Estimated by a model fitted to DFT

When the +3 state of Y atom at an interstitial site in ZnO (space group P63mc) (wurtzite) is calculated with ML-estimated r2SCAN, the migration barrier is 1.09 eV.